Machine-learning estimates, not calculations

- hexagonal LaCu2(0001)/trigonal Tm2O2S(0001) stack: ML-predicted r²SCAN+rVV10 (remark: this method failed a lab check: work of separation) work of interfacial separation 1.83 J/m^2
- tetragonal Ta2Ni(110)/tetragonal MoSi2(001) stack: ML-predicted r²SCAN+rVV10 work of interfacial separation 4.65 J/m^2
- Au(001)/Al-terminated Ti2AlN(0001) stack: ML-predicted r²SCAN+rVV10 (remark: this method has passed no lab check, and failed one on pairs that react) work of separation (WoS) 3.13 J/m^2
- Ti(0001) on V-ended VB2(0001) (aluminium diboride structure): ML-predicted r²SCAN+rVV10 (remark: this method has passed no lab check, and failed one on pairs that react) work of separation (WoS) 5.02 J/m^2